Q: What does ML-r²SCAN give for CsLaSiO₄ in P2₁2₁2₁, no. 19 (temperature: 300)?
A: The isotopically pure average lattice thermal conductivity at room temperature (r2SCAN, BTE) is 1.5 W/m-K.

Q: What does ML-r²SCAN give for BaMgO₂ in P4/nmm, no. 129?
A: The formation energy per atom is -2.8 eV/atom.

Q: What does ML-r²SCAN on a learned potential's paths give for O migration by the vacancy mechanism in Sr5FeMo4O15 in C2/m (path: the easiest)?
A: The activation barrier for hopping is 1.1 eV.

Q: What does ML-r²SCAN with hybrid band edges give for 4H-SiC covered by a-Hf₀.₆Tb₀.₄O₁.₈ (remark: a learned potential made the glass; this method failed a lab check; 4f levels left out)?
A: The CBM of Hf₀.₆Tb₀.₄O₁.₈ relative to 4H-SiC is 0.5 eV.

Q: What does ML-r²SCAN give for a (4 1 1)-oriented surface of RuMg₃ in I4/mmm, no. 139?
A: The WF is 3.7 eV.

Q: What does ML-HSEsol give for TlMo₂As₃PbSe₂S₈ in P1̄, no. 2 (remark: without LO-TO splitting)?
A: The maximum zone-center phonon frequency (no LO-TO splitting) is 450 cm-1.

Q: What does ML-r²SCAN+rVV10 with HSE06 band edges give for monolayer BiOCl on Au(111) (remark: this method failed a lab check)?
A: The Schottky barrier Φ_n is 0.1 eV.

Task: estimate the ML-r²SCAN+rVV10 with HSE06 band edges result for a monoclinic HfO₂(111̄)/InSe(0001) (P6₃/mmc) stack.
Answer: VBM of HfO₂ relative to InSe -2.0 eV